Calculated results with some random noise added

1. monoclinic hafnia, barium–vacancy complex (Ba_Hf–V_O): approximate HSE (remark: the host may rearrange around Ba_Hf–v_O(+2); a lower state of Ba_Hf–v_O(+2) may be missing; the host may rearrange around Ba_Hf(0)) complex binding energy (> 0 is attractive) for (Ba_Hf–V_O)^{••} formed from Ba_Hf^{×} + V_O^{••} 2.17 eV
2. m-zirconium dioxide, calcium–titanium complex (Ca_Zr–Ti_Zr): approximate HSE complex binding energy (> 0 is attractive) for EF = Ev + Eg/2 0.2 eV
3. HZO (No. 7), tungsten–vacancy complex (W_Hf–V_O), alloy in an ordered configuration: approximate HSE complex binding energy (> 0 is attractive) for neutral defects 0.93 eV
4. sapphire (aluminum oxide), yttrium–vacancy complex (Y_Al–V_O): approximate HSE (remark: a lower state of Y_Al–v_O(+3) may be missing) complex binding energy (> 0 is attractive) for (Y_Al–V_O)^{•••} formed from Y_Al^{•} + V_O^{••} 0.96 eV
5. diamond cubic silicon, germanium–indium complex (Ge_Si–In_Si): approximate HSE (remark: Ge_Si–In_Si(0) may not be converged) complex binding energy (> 0 is attractive) for neutral defects 0.56 eV
6. β-gallium(III) oxide (No. 12), fluorine–germanium complex (F_O–Ge_Ga): approximate HSE complex binding energy (> 0 is attractive) for n-type limit, EF = Ec 0.09 eV
7. hexagonal gallium(III) nitride, carbon–scandium complex (C_N–Sc_Ga): approximate HSE complex binding energy (> 0 is attractive) for neutral defects 0.35 eV
8. 4H-silicon carbide, carbon–silicon complex (C_Si–Si_C): approximate HSE complex binding energy (> 0 is attractive) for neutral defects 2.15 eV